# Values estimated by a neural network for real and hypothetical materials (not calculations)

crystal & theory & remark & E-modulus [GPa] \\
\hline
(ZrO2)0.93(TiO2)0.07 glass & ML-r²SCAN+rVV10 & a learned potential made the glass & 140 \\
Sb15Te19Se66 glass & ML-r²SCAN+rVV10 & a learned potential made the glass & 16.8 \\
40.8Ta2O5·59.2TeO2 glass & ML-r²SCAN+rVV10 & a learned potential made the glass & 70 \\
Zr16C75H9 glass (2.268 g/cc) & ML-r²SCAN+rVV10 & a learned potential made the glass & 211 \\
K0.44Hf0.24Zr0.17Al0.15O0.952N0.209 glass & ML-r²SCAN+rVV10 & a learned potential made the glass & 68 \\
glassy Co40Y25B35 & ML-r2SCAN & a learned potential made the glass; the modulus is about 15% above a fully relaxed glass's & 118 \\
Zr0.91Si0.09O0.839N0.774 glass & ML-r²SCAN+rVV10 & a learned potential made the glass & 150 \\
24.6Y2O3·24.6Ta2O5·28.4HfO2·22.4TiO2 glass & ML-r²SCAN+rVV10 & a learned potential made the glass & 115 \\